The (1 1 2) facet of Co1 Cu3 Pd2 Ru7 Sc4 (No. 47) was studied in ML-r2SCAN, where its surface energy equals 2.0 J m⁻². cubic PbS(100) with a cubic Dy₂O₃(110) overlayer was studied in ML-r2SCAN+rVV10 with HSE06 band edges (remark: 4f levels left out), where its ΔE_v (Dy₂O₃ relative to PbS) equals -2.7 eV. Within ML-r2SCAN, (La₂O₃)₀.₅₉₆(Al₂O₃)₀.₂₃₉(SiO₂)₀.₁₆₅ glass (remark: a learned potential made the glass) is found to have a formation energy of -3.4 eV atom⁻¹. Within ML-r2SCAN, HfO₂ covered by largely disordered Lu (remark: a learned potential made the glass) is found to have a work per unit area to separate the interface without relaxation of 4.8 J m⁻². F6 Fe1 Po1 (No. 15) was studied in ML-r2SCAN+U, where its hole eff. mass equals 30 m_e. The (0001) facet of As1 Na1 O6 W1 (No. 163) was studied in ML-r2SCAN, where its ionisation energy equals 6.6 eV. Within ML-r2SCAN, a neutral Zn vacancy defect in Mg1 S2 Zn1 (No. 160) (Zn-rich limit) is found to have a defect formation enthalpy ΔH_f of 4.9 eV. Within ML-r2SCAN+rVV10, P42/n Hf3Ge(100) on Fm-3m Cu(100) (remark: this method failed a lab check) is found to have a work of separation W_sep of 3.5 J m⁻². Within an ML model of a learned potential, Ge₁₂Si₁₈As₂₃Se₄₇ glass is found to have a dens. of 3.8 g/cm3. Al17O24(AsO4) (R3) was studied in ML-r2SCAN0, where its static k value equals 9. The (1 0 0) facet of B5 Na3 O10 Sr1 (No. 2) (from the bulk band edges) was studied in ML-r2SCAN, where its ionisation energy equals 6.0 eV. tetragonal Ba₂CaWO₆(112) with a trigonal BeF₂(101̄1) overlayer was studied in ML-r2SCAN+rVV10 with HSE06 band edges, where its ΔE_v (BeF₂ relative to Ba₂CaWO₆) equals -3.8 eV. Within ML-r2SCAN+rVV10, amorphous Ti93Zr7 oxynitride with 50% N (remark: a learned potential made the glass) is found to have a dens. of 4.3 g/cm3. Within ML-r2SCAN, Bi1 Mo1 O6 Sc1 (No. 163) is found to have a predicted band gap of 1.1 eV. Within ML-r2SCAN, ZrO₂ covered by Ba₃Ag (remark: a learned potential made the glass) is found to have a work per unit area to separate the interface without relaxation of 2.8 J m⁻². Within ML-HSE06 + spin-orbit coupling, the GaAs/Al₀.₅₆₂₅Ga₀.₄₃₇₅As heterojunction on a (001) Si substrate (remark: this method failed a lab check) is found to have a ΔE_c (Al₀.₅₆₂₅Ga₀.₄₃₇₅As relative to GaAs) of 0.0 eV. The (0 1 1) facet of Au2 O16 S4 Zn1 (No. 43) was studied in ML-r2SCAN, where its surface energy equals 0.4 J m⁻². Pnnm CaBr2(110) on P21 Te2O5(100), fit 3 was studied in ML-r2SCAN+rVV10 with HSE06 band edges, where its ΔE_v (CaBr₂ relative to Te₂O₅) equals 1.3 eV. amorphous SiO2/HfO2 with an oxide layer of 50% Ac and 50% Ge was studied in ML-r2SCAN (remark: a learned potential made the glass; this method failed a lab check; the HfO2 is largely crystalline), where its ΔV_T equals -0.41 V. A H interstitial in Ag1 Cd2 Ga1 S4 (No. 121) was studied in ML-HSE06 (remark: further charges may be stable), where its (+/0) thermodynamic transition level above the valence band edge equals 2.0 eV. Na1 Rh1 S1 Se1 (No. 160) was studied in ML-r2SCAN+rVV10, where its predicted band gap equals 1.1 eV. Within ML-r2SCAN, Ga7 O12 Tb3 (No. 162) (remark: 4f levels left out) is found to have a predicted band gap of 2.9 eV. Within ML-r2SCAN, β-Zn(OH)Cl is found to have a ΔH_f of -1.4 eV atom⁻¹. Ba6Te2Se3S (C2/m) was studied in ML-r2SCAN+rVV10, where its predicted band gap equals 2.0 eV. glassy Fe₇₄Nb₉Si₉B₈ was studied in ML-r2SCAN (remark: a learned potential made the glass; the modulus is about 15% above a fully relaxed glass's), where its Young modulus equals 153 GPa. the In₀.₆₂₅Al₀.₃₇₅As₀.₆₈₇₅P₀.₃₁₂₅/In₀.₇₅Ga₀.₂₅As₀.₈₇₅P₀.₁₂₅ heterojunction on a (001) GaP₀.₀₆₂₅Sb₀.₉₃₇₅ substrate was studied in ML-HSE06 + spin-orbit coupling (remark: this method failed a lab check), where its ΔE_v (In₀.₆₂₅Al₀.₃₇₅As₀.₆₈₇₅P₀.₃₁₂₅ relative to In₀.₇₅Ga₀.₂₅As₀.₈₇₅P₀.₁₂₅) equals -0.2 eV. Within ML-HSE06, GdRuO4 (P-1) is found to have a predicted band gap of 2.0 eV. (SiO₂)₀.₇₈(HfO₂)₀.₁₃(ZrO₂)₀.₀₉ glass was studied in ML-r2SCAN (remark: a learned potential made the glass), where its dielectric constant κ (static) equals 5.6. The (101̄1) facet of B2 Ba1 O7 Sb2 (No. 155) (from the bulk band edges) was studied in ML-r2SCAN, where its ionisation energy equals 5.8 eV. The (0001) facet of Cd5 La3 O12 (No. 148) was studied in ML-r2SCAN, where its work function Φ equals 5.8 eV. Within ML-r2SCAN+rVV10, the Os(0001)/phosphorene monolayer contact is found to have an energy per unit area to separate the interface into unrelaxed slabs of 3.7 J m⁻². S3 Sn4 Te1 (No. 6) was studied in ML-r2SCAN, where its optical dielectric constant calculated with r2SCAN equals 15.